A fitted model's guesses for known or invented materials (not first-principles results).

When Ag1 Ni1 Pt2 in P4mm, No. 99 is calculated with ML-r2SCAN, the −ε_1/ε_2 at 633 nm is 0.70.
We ran ML-r2SCAN on Fe3 La3 Mn1 Ni2 Sc3 in Imm2, No. 44 and found that its elastic tensor component C13 is 46 GPa.
We ran ML-r2SCAN+rVV10 on non-crystalline Hf0.93Sc0.07O1.33N0.42 (remark: a learned potential made the glass) and found that its mean bond distance is 2.122 Å.
When P7 Pt5 Y1 in Imm2, No. 44 is calculated with ML-r2SCAN, the R at λ = 450 nm is 43.4 %.